1. CaPt6Zr6 in R-3: ML-r²SCAN cohesive energy including spin-orbit coupling 6.15 eV/atom
2. Mo2Pd9Mg in P4/mmm: ML-r²SCAN interband part of Im ε(ω) at a photon energy of 5 eV 6.03
3. Al₂CuLiS₄ in P2₁, no. 4: ML-r²SCAN largest frequency gap in the phonon band structure 32 cm^-1
4. ScCs₃As₂ in Ibam, no. 72: ML-r2SCAN+rVV10 electron effective mass along the c axis 0.35 mₑ
5. Co₅CuSc₂C₂ in P4/mbm, no. 127: ML-r²SCAN energy of the lowest non-ferromagnetic order relative to the ferromagnetic state -9 meV per magnetic atom
6. Pt₄Pd₃Mo in I4/mmm, no. 139: ML-r²SCAN interband part of Im ε(ω) at a photon energy of 1.25 eV 65
7. SrPt₃Ca₂Ge₄ in P-4m2, no. 115: ML-r²SCAN longitudinal sound velocity 3.88 km/s
8. Cu2CoIrO4 in P-3m1: ML-r2SCAN+U estimated SOC-corrected band gap 1.12 eV
9. Sb(0001)/ZnAl₂O₄(001) (spinel type) interface: ML-r2SCAN+rVV10 (remark: this method failed a lab check) work of adhesion (lesser of the work of separation and twice the metal surface energy) 0.333 J/m2
10. SnIrRhSc in F-43m, no. 216: ML-r²SCAN intensity reflection coefficient at 650 nm 47.3 %
11. Rb2CaCd2S4 in C2/m: ML-r2SCAN+SOC E_g (r2SCAN+SOC) 2.37 eV
12. HfTeSeO₈ in P3m1, no. 156: ML-r²SCAN piezoelectric voltage constant g_33 maximized over crystal orientation 44 mV m/N